Machine-learning estimates, not calculations

| compound | functional | remark | ideal work of separation [J m-2] |
|---|---|---|---|
| cubic Mo3Si (110)/cubic Co2MnSi (110) stack | ML-r²SCAN+rVV10 | - | 4.42 |
| Fm-3m Rh(100) on Pna21 ZnGeN2(010) | ML-r²SCAN+rVV10 | this method failed a lab check: work of separation | 3.08 |
| tetragonal MoO2 (101)/monoclinic NbTe2 (20-1) stack | ML-r²SCAN+rVV10 | - | 0.72 |
| hexagonal Cr2AlC (0001)/body-centered tetragonal In (001) stack | ML-r²SCAN+rVV10 | - | 2.98 |